A fitted model's guesses for real and hypothetical materials (not calculations):

compound & method & remark & work of separation W_sep [J/m^2] \\
\hline
TiAl(101)/rutile-type GeO2(100) & ML-r2SCAN+rVV10 & this method failed a lab check & 3.34 \\
Nb(110)/HfC(110) & ML-r2SCAN+rVV10 & this method failed a lab check & 4.95 \\